Output of a DFT surrogate for possibly hypothetical materials.

Q: What does ML-r²SCAN give for LiSm4Ni (space group F-43m)?
A: The elastic tensor component C11 is 62 GPa.

Q: What does ML-r²SCAN give for Sr2Pt4Si3 (space group I-4m2)?
A: The elastic tensor component C11 is 169 GPa.

Task: estimate the ML-r²SCAN result for TlAlO3 (space group P21/c).
Answer: elastic tensor component C11 220 GPa

Task: estimate the ML-r2SCAN+U result for Co2(OH)3Br (cobalt hydroxybromide) (space group C2/m).
Answer: elastic tensor component C11 97 GPa

Task: estimate the ML-r2SCAN+U result for NaAg3Cu12O8 (space group R-3m).
Answer: elastic tensor component C11 100 GPa

Q: What does ML-r²SCAN give for Al2ZnGe9Pd4Pt8 (space group Cmm2)?
A: The elastic tensor component C11 is 235 GPa.

Task: estimate the ML-r²SCAN result for HfW4C5 (space group P63/mmc).
Answer: elastic tensor component C11 626 GPa

Task: estimate the ML-r²SCAN result for Tb2ZrGa (space group P213).
Answer: elastic tensor component C11 110 GPa

Q: What does ML-r²SCAN give for ScPt2Zn2 (space group Cmcm)?
A: The elastic tensor component C11 is 210 GPa.

Q: What does ML-r²SCAN give for Y2MgSiAg3Pt4 (space group Pmmm)?
A: The elastic tensor component C11 is 178 GPa.

Task: estimate the ML-r2SCAN+rVV10 result for LiTlO2 (space group R-3m).
Answer: elastic tensor component C11 190 GPa

Task: estimate the ML-r²SCAN result for RbCu2H3As2O8F2 (space group C2/m).
Answer: elastic tensor component C11 89 GPa

Task: estimate the ML-r2SCAN+U result for BaCaPb2O6 (space group C2/c).
Answer: elastic tensor component C11 119 GPa

Task: estimate the ML-r²SCAN result for YZn2 (space group I4/mmm).
Answer: elastic tensor component C11 112 GPa

Q: What does ML-r²SCAN give for Yb3ErBe2Ge4Sb2 (space group I4/mmm)?
A: The elastic tensor component C11 is 145 GPa.

Q: What does ML-r²SCAN give for La5Zn5Cu3Ir3Ru3 (space group Imma)?
A: The elastic tensor component C11 is 156 GPa.

Task: estimate the ML-r²SCAN result for RhGaZn (space group F-43m).
Answer: elastic tensor component C11 164 GPa

Task: estimate the ML-r²SCAN result for In7Ga14Co6Si9Pd3 (space group P2/m).
Answer: elastic tensor component C11 183 GPa

Q: What does ML-r2SCAN+rVV10 give for Rb3Na3I2O2 (space group Amm2)?
A: The elastic tensor component C11 is 43 GPa.

Q: What does ML-r2SCAN+rVV10 give for C14H18Cl2N2Pt (space group P-1)?
A: The elastic tensor component C11 is 19 GPa.

Q: What does ML-r2SCAN+rVV10 and r2SCAN give for RbLuSe2 (space group R-3m)?
A: The elastic tensor component C11 is 84 GPa.

Q: What does ML-r²SCAN give for CuNbSnS4 (space group Imma)?
A: The elastic tensor component C11 is 138 GPa.

Q: What does ML-r2SCAN+U give for KRbZn8O16 (space group I-4)?
A: The elastic tensor component C11 is 132 GPa.

Task: estimate the ML-r2SCAN+rVV10 result for Al3Se (space group R-3m).
Answer: elastic tensor component C11 121 GPa